As a reference point, Ba0.92Pd4Sb11.07Sn0.93 has an ML-estimated polycrystalline shear modulus of 34.7 GPa.
Cr2CuC (P63/mmc) -> ML-estimated shear modulus: 113 GPa